Machine-learning estimates, not calculations

[estimated r²SCAN+rVV10] V3B2 (201) [P4/mbm]/ditungsten boride (001) [I4/mcm] interface: work of separation (WoS) = 5.87 J/m^2
[estimated r²SCAN+rVV10] PtTe (0001) [R-3m]/tantalum triselenide (10-2) [P2_1/m] interface: work of separation (WoS) = 0.29 J/m^2
[estimated r²SCAN+rVV10] copper diselenide (010) [Pnnm]/lanthanum phosphide (100) [Fm-3m] interface (remark: this method failed a lab check: work of separation): work of separation (WoS) = 0.81 J/m^2
[estimated r²SCAN+rVV10] SrHg (110) [Pm-3m]/lutetium nitride (100) [Fm-3m] interface (remark: this method failed a lab check: work of separation): work of separation (WoS) = 0.9 J/m^2
[estimated r²SCAN+rVV10] gallium (111) [Cmce]/argon (111) [Fm-3m] interface (remark: this method failed a lab check: work of separation): work of separation (WoS) = 0.19 J/m^2
[estimated r²SCAN+rVV10] cobalt(II,III) oxide (110) [Fd-3m]/germanium (110) [Fd-3m] interface: work of separation (WoS) = 2.06 J/m^2
[estimated r²SCAN+rVV10] boron arsenate (100) [I-4]/lanthanum aluminate (110) [Pm-3m] interface: work of separation (WoS) = 0.9 J/m^2
[estimated r²SCAN+rVV10] Cmcm Hf3AlN(010) on P-3m1 MgCl2(0001) (remark: this method failed a lab check: work of separation): work of separation (WoS) = 0.34 J/m^2
[estimated r²SCAN+rVV10] cadmium sulfide (110) [F-43m]/TiPtGe (100) [F-43m] interface: work of separation (WoS) = 1.37 J/m^2
[estimated r²SCAN+rVV10] I-42d CdSnP2(101) on P42/mnm CoF2(101): work of separation (WoS) = 0.62 J/m^2
[estimated r²SCAN+rVV10] platinum(II) sulfide (101) [P4_2/mmc]/ruthenium diphosphide (001) [Pnnm] interface: work of separation (WoS) = 1.91 J/m^2
[estimated r²SCAN+rVV10] gallium nitride (100) [F-43m]/germanium dioxide (100) [P4_2/mnm] interface: work of separation (WoS) = 3.03 J/m^2
[estimated r²SCAN+rVV10] Pm-3m NbIr3(100) on Pnma AlO2H(100) (remark: this method failed a lab check: work of separation): work of separation (WoS) = 1.05 J/m^2
[estimated r²SCAN+rVV10] Y(0001) on VC(001) (rock salt structure) (remark: this method has passed no lab check, and failed one on pairs that react): interfacial cleavage energy = 2.86 J/m^2
[estimated r²SCAN+rVV10] P6/mmm LaZn5(10-10) on P4/mmm NbIr(100): work of separation (WoS) = 3.71 J/m^2
[estimated r²SCAN+rVV10] Hf5Al3N (10-10) [P6_3/mcm]/titanium hydride (101) [I4/mmm] interface: work of separation (WoS) = 2.51 J/m^2
[estimated r²SCAN+rVV10] YGe (001) [Cmcm]/triiron silicide (110) [Fm-3m] interface: work of separation (WoS) = 2.34 J/m^2
[estimated r²SCAN+rVV10] ZrIr3 (110) [Pm-3m]/gallium oxide (100) [C2/m] interface (remark: this method failed a lab check: work of separation): work of separation (WoS) = 1.63 J/m^2
[estimated r²SCAN+rVV10] rubidium germanium iodide (110) [Pm-3m]/silver sulfate (011) [Fddd] interface: work of separation (WoS) = 0.4 J/m^2
[estimated r²SCAN+rVV10] sodium yttrium sulfide (10-14) [R-3m]/lithium hydroxide (001) [P4/nmm] interface: work of separation (WoS) = 0.52 J/m^2
[estimated r²SCAN+rVV10] Cmcm YGe3(010) on Pnma Sn2S3(101) (remark: this method failed a lab check: work of separation): work of separation (WoS) = 1.45 J/m^2
[estimated r²SCAN+rVV10] niobium-tin (110) [Pm-3n]/ditungsten boride (101) [I4/mcm] interface: work of separation (WoS) = 5.98 J/m^2
[estimated r²SCAN+rVV10] ThIr5 (0001) [P6/mmm]/Ti2GaC (0001) [P6_3/mmc] interface: work of separation (WoS) = 6.43 J/m^2
[estimated r²SCAN+rVV10] tungsten carbide (10-10) [P-6m2]/tungsten (110) [Im-3m] interface: work of separation (WoS) = 6.01 J/m^2
[estimated r²SCAN+rVV10] BaMoO3 (100) [Pm-3m]/ScPd3 (110) [Pm-3m] interface: work of separation (WoS) = 2.42 J/m^2
[estimated r²SCAN+rVV10] I-42d ZnGeAs2(101) on P42/mnm MgF2(110): work of separation (WoS) = 0.24 J/m^2
[estimated r²SCAN+rVV10] TmMg (100) [Pm-3m]/sodium (110) [Im-3m] interface: work of separation (WoS) = 0.93 J/m^2
[estimated r²SCAN+rVV10] cadmium sulfide (11-20) [P6_3mc]/phosphorus pentoxide (100) [Pnma] interface: work of separation (WoS) = 0.14 J/m^2
[estimated r²SCAN+rVV10] arsenic telluride (201) [C2/m]/gallium antimonide (110) [F-43m] interface: work of separation (WoS) = 0.28 J/m^2
[estimated r²SCAN+rVV10] ZrGeTe4 (010) [Cmc2_1]/sodium sulfide (111) [Fm-3m] interface: work of separation (WoS) = 0.24 J/m^2
[estimated r²SCAN+rVV10] Cu3Au (111)/SrVO3 (110) (cubic perovskite structure) interface (remark: this method has passed no lab check, and failed one on pairs that react): interfacial cleavage energy = 0.98 J/m^2
[estimated r²SCAN+rVV10] CuPd (110)/Hf-terminated strontium hafnate (010) (orthorhombic perovskite structure) interface (remark: this method failed a lab check: a work of adhesion's change between two substrates): interfacial cleavage energy = 1.39 J/m^2